Estimates, from a fitted model

# ML-estimated bulk modulus [GPa]; ML-estimated volume per atom [Å³/atom]
Gd0.05Tm0.95 | 47 30.2
barium hydrogen sulfide | 21 21.5
PtV2Se4 | 72 18.61
RbMnH4 | 20 14.38
HfC6 | 180 9.21
Zr4N | 130 19.06
SrY2Al2Se7 | 44 25.8
LiAlHf2O6 (No. 15) | 170 10.91
Ga3Ge | 59 19.66
V0.15Cr2.85C2 | 290 8.93
Mg2V2Cu4C2O15 | 78 11.55
Zr2B2Sb3 | 100 18.53
Mo3Sb6.1Te0.9 | 110 22.4
WSeO2 | 52 17.85
LiLu(SO4)2 | 65 12.15
Lu1.7Ho0.3Te5O13 | 53 14.92